Values estimated by a neural network.

1. Sn2CaF6 in P-1, Al_Sn: ML-r²SCAN+rVV10 with HSE06 band edges (remark: further charges may be stable) (0/-1) level relative to the valence band maximum 3.12 eV
2. ZnAs2 in P43212, Te on As's site: ML-HSE06 (remark: further charges may be stable) (0/-1) level relative to the valence band maximum 1.53 eV
3. Li4P2S6 in P-3m1, B_S: ML-DD-RSH-CAM (remark: further charges may be stable) (0/-1) level relative to the valence band maximum 2.43 eV
4. Ru4ThAs10P2 in Pmmm, Ru_P: ML-r²SCAN with HSE06 band edges (remark: further charges may be stable) (0/-1) level relative to the valence band maximum 0.30 eV
5. Ba2Sb2O7 in R-3c, H_i: ML-r²SCAN with HSE06 band edges (remark: further charges may be stable) (0/-1) level relative to the valence band maximum 3.03 eV
6. SiP in C2/m, C_P: ML-DD-RSH-CAM (remark: further charges may be stable) (0/-1) level relative to the valence band maximum 0.63 eV
7. C32H28F6Gd8O4Zn in P-1, V_H: ML-r²SCAN+rVV10 with HSE06 band edges (remark: further charges may be stable) (0/-1) level relative to the valence band maximum 3.37 eV
8. Mo2RuSe4 in P-1, N_Se: ML-r²SCAN with HSE06 band edges (remark: further charges may be stable) (0/-1) level relative to the valence band maximum 0.32 eV
9. TbTaO4 in C2/c, C on O's site: ML-HSE06 (remark: further charges may be stable; 4f levels left out) (0/-1) level relative to the valence band maximum 3.13 eV
10. CdP2 in Pna21, P vacancy: ML-HSE06 (remark: further charges may be stable) (0/-1) level relative to the valence band maximum 1.13 eV
11. Bi4GeO8 in C2/m, N_O: ML-HSE06 (remark: further charges may be stable) (0/-1) level relative to the valence band maximum 0.81 eV
12. GeAsTe3 in P-31m, Si_As: ML-DD-RSH-CAM (remark: further charges may be stable) (0/-1) level relative to the valence band maximum 0.25 eV